- Th in P6_3/mmc, dilute limit of Sn doping: ML-r2SCAN impurity solution energy relative to its pure element -1.16 eV
- V in Im-3m, dilute Si solute: ML-r2SCAN impurity solution energy relative to its pure element -1.56 eV